* β-(Al<sub>0.625</sub>Ga<sub>0.375</sub>)<sub>2</sub>O<sub>3</sub>/β-Al<sub>1.25</sub>In<sub>0.25</sub>Ga<sub>0.5</sub>O<sub>3</sub> heterojunction grown on β-AlIn<sub>0.25</sub>Ga<sub>0.75</sub>O<sub>3</sub>(010): an ML model of a dielectric-dependent hybrid + spin-orbit coupling (remark: this method failed a lab check) conduction-band offset (β-Al<sub>1.25</sub>In<sub>0.25</sub>Ga<sub>0.5</sub>O<sub>3</sub> minus β-Al<sub>1.25</sub>Ga<sub>0.75</sub>O<sub>3</sub>) -0.58 eV
* Cu4Ni4SeS7O32 (space group P2): ML-r2SCAN+U incompressibility 87 GPa
* C4H7N3O (space group P21/c): ML-r²SCAN electronic dielectric permittivity ε<sub>el</sub> (r2SCAN meta-GGA) 2.68
* In<sub>0.25</sub>Al<sub>0.1875</sub>Ga<sub>0.5625</sub>As/Al<sub>0.25</sub>Ga<sub>0.75</sub>As<sub>0.375</sub>P<sub>0.625</sub> heterojunction grown on AlAs<sub>0.8125</sub>Sb<sub>0.1875</sub>(001): ML-HSE06 + spin-orbit coupling (remark: this method failed a lab check) valence-band offset (In<sub>0.25</sub>Al<sub>0.1875</sub>Ga<sub>0.5625</sub>As minus Al<sub>0.25</sub>Ga<sub>0.75</sub>As<sub>0.375</sub>P<sub>0.625</sub>) 0.12 eV